Calculated results with some random noise added

We ran approximate hybrid DFT (HSE06) on Mg on Ge's site in alpha-quartz GeO2 in P3121 (remark: the host may rearrange around Mg_Ge(0); the host may rearrange around Mg_Ge(+1)) and found that its (+/0) donor level above the valence band is 1.01 eV.

When interstitial Zn diffusion in θ-aluminium oxide (neutral charge state) is calculated with approximate DFT (r2SCAN), the migration barrier along [0 1 0] is 0.63 eV.

When As on Si's site next to As on Si's site in diamond cubic Si in Fd-3m is calculated with approximate hybrid DFT (HSE06), the association energy for neutral pair from neutral constituents (positive = bound) is 0.2 eV.

We ran approximate hybrid DFT (HSE06) on the H(i)-C(O) complex in monoclinic hafnium dioxide in No. 14 (remark: C_O–H_i(+7) may not be converged; the host may rearrange around C_O(+6); C_O(+6) may not be converged) and found that its association energy for C(O)^{••••••} + H(i)^{•} -> (C(O)-H(i))^{•••••••} (positive = bound) is -2.01 eV.

We ran approximate hybrid DFT (HSE06) on In on Zn's site next to S on O's site in wurtzite ZnO in P63mc and found that its association energy for neutral pair from neutral constituents (positive = bound) is -0.13 eV.

When Mn on Ga's site next to interstitial Ga in wurtzite GaN in P63mc is calculated with approximate hybrid DFT (HSE06) (remark: Mn_Ga–Ga_i(+1) has rearranged away from the named sites), the association energy for neutral pair from neutral constituents (positive = bound) is 3.23 eV.

We ran approximate DFT (r2SCAN) on interstitial Fe diffusion in ordered ferroelectric Hf0.5Zr0.5O2 (neutral charge state, unpaired electrons: 2) and found that its migration barrier along [1 0 0] is 1.65 eV.

When interstitial Cu diffusion in α-quartz silicon(IV) oxide (1+ charge state) is calculated with approximate hybrid DFT (HSE06), the migration barrier along [0 0 1] is 0.1 eV.

We ran approximate hybrid DFT (HSE06) on the P(Si)-P(Si) complex in zinc-blende Si0.5Ge0.5 in No. 216 (ordered mixed crystal) (remark: P_Si–P_Si can rearrange into a lower defect; P_Si(+1) can rearrange into a lower defect) and found that its association energy for P(Si)^{•} + P(Si)^{•} + e⁻ -> (P(Si)-P(Si))^{•} (positive = bound) is -0.38 eV.

When Li on Ga's site next to Zn on Ga's site in β-Ga2O3 in C2/m is calculated with approximate hybrid DFT (HSE06) (remark: the host may rearrange around Li_Ga–Zn_Ga(+1)), the association energy for Li(Ga)^{•} + Zn(Ga)^{×} -> (Li(Ga)-Zn(Ga))^{•} (positive = bound) is 0.62 eV.

We ran approximate hybrid DFT (HSE06) on In migration by the interstitial mechanism in SiC in F-43m (3C, charge +3) and found that its ΔE_m for 3D migration is 3.6 eV.

We ran approximate hybrid DFT (HSE06) on Te on P's site next to a vacancy of Ga in zinc-blende GaP in F-43m (remark: v_Ga can rearrange into a lower defect) and found that its association energy for Te(P)^{•} + V(Ga)^{×} -> (Te(P)-V(Ga))^{•} (positive = bound) is 1.37 eV.

When Cl on O's site next to Ta on Zr's site in monoclinic ZrO2 in P21/c is calculated with approximate hybrid DFT (HSE06), the association energy for n-type limit, E_F = E_c (positive = bound) is 0.86 eV.

We ran approximate DFT (r2SCAN) on Fe migration by the interstitial mechanism in YF3 in Pnma (orthorhombic, charge 0, unpaired electrons: 2) (remark: The lowest form's or the saddle's largest moves, in the smaller cell and then in HSE06, add up to over 0.8 Å, so HSE06's value is less sure) and found that its migration barrier along [0 1 0] is 0.51 eV.

When the V(Al)-Ca(Al) complex in AlN (aluminium nitride) is calculated with approximate hybrid DFT (HSE06) (remark: the host may rearrange around Ca_Al–v_Al(-1); Ca_Al–v_Al can rearrange into a lower defect; v_Al can rearrange into a lower defect), the association energy for Ca(Al)′ + V(Al)^{×} -> (Ca(Al)-V(Al))′ (positive = bound) is 0.13 eV.

We ran approximate DFT (r2SCAN) on the Zn–vacancy pair moving on the Cd sublattice in CdTe (cadmium(II) telluride) (2- charge state) and found that its ΔE_m for 3D migration is 1.48 eV.

When the V(In)-Cd(In) complex in InP (indium monophosphide) is calculated with approximate hybrid DFT (HSE06) (remark: Cd_In–v_In(0) can rearrange into a lower defect; the host may rearrange around Cd_In–v_In(0); Cd_In–v_In can rearrange into a lower defect), the (0/3−) transition level above the valence band is 0.85 eV.

When interstitial Br diffusion in hexagonal boron nitride (1+ charge state) is calculated with approximate DFT (r2SCAN), the migration barrier within the (0 0 1) plane is 0.46 eV.

We ran approximate DFT (r2SCAN) on interstitial Mo diffusion in zinc-blende ZnS (3+ charge state, unpaired electrons: 3) and found that its ΔE_m for 3D migration is 1.21 eV.

When P on Si's site next to Y on Hf's site in HfSiO4 in I41/amd is calculated with approximate hybrid DFT (HSE06) (remark: some electrons of P_Si–Y_Hf(-4) may be the host's own; P_Si–Y_Hf(-4) may not be converged; some electrons of P_Si(-3) may be the host's own), the association energy for P(Si)′′′ + Y(Hf)′ -> (P(Si)-Y(Hf))′′′′ (positive = bound) is -0.55 eV.

When O migration by the vacancy mechanism in Si3N4 in P63/m (β-phase, on N's site, paired with a vacancy of N, charge +2) is calculated with approximate DFT (r2SCAN) (remark: At the highest saddle the closed shell isn't the lowest electronic state), the migration barrier along [0 0 1] is 5.17 eV.

We ran approximate hybrid DFT (HSE06) on the Si(In)-Mg(In) complex in bixbyite indium sesquioxide in No. 206 and found that its association energy for Mg(In)′ + Si(In)^{•} -> (Mg(In)-Si(In))^{×} (positive = bound) is 0.07 eV.

When the H(i)-Ge(C) complex in C (carbon) in No. 227 is calculated with approximate hybrid DFT (HSE06), the association energy for Ge(C)^{×} + H(i)′ -> (Ge(C)-H(i))′ (positive = bound) is -0.45 eV.

When the O(i)-Zr(Y) complex in cubic yttrium(III) oxide is calculated with approximate hybrid DFT (HSE06), the association energy for Zr(Y)^{•} + O(i)^{×} -> (Zr(Y)-O(i))^{•} (positive = bound) is 0.4 eV.

When the H(i)-W(In) complex in InGaZnO4 (indium gallium zinc oxide) in No. 10 (ordered mixed crystal) is calculated with approximate hybrid DFT (HSE06), the association energy for W(In)^{•} + H(i)^{•} -> (W(In)-H(i))^{••} (positive = bound) is 0.03 eV.

When W migration by the interstitial mechanism in Cu2O in Pn-3m (cuprite, charge +2) is calculated with approximate DFT (r2SCAN) (remark: At the lowest form or the saddle a carrier is only weakly bound, and spreads over much of the supercell; The lowest form's or the saddle's largest moves, in the smaller cell and then in HSE06, add up to over 0.8 Å, so HSE06's value is less sure), the ΔE_m for 3D migration is 1.45 eV.

We ran approximate DFT (r2SCAN) on interstitial Si diffusion in bulk 2H-tungsten(IV) selenide (neutral charge state) and found that its migration barrier within the (0 0 1) plane is 1.58 eV.

We ran approximate DFT (r2SCAN) on interstitial Ti diffusion in AlAs (aluminium arsenide) (1+ charge state, unpaired electrons: 3) and found that its ΔE_m for 3D migration is 1.97 eV.

We ran approximate DFT (r2SCAN) on interstitial Be diffusion in bulk 2H-tungsten(IV) sulfide (2+ charge state) and found that its migration barrier within the (0 0 1) plane is 0.78 eV.

We ran approximate DFT (r2SCAN) on the Pd–vacancy pair moving on the Ni sublattice in Ni (nickel) and found that its ΔE_m for 3D migration is 1.33 eV.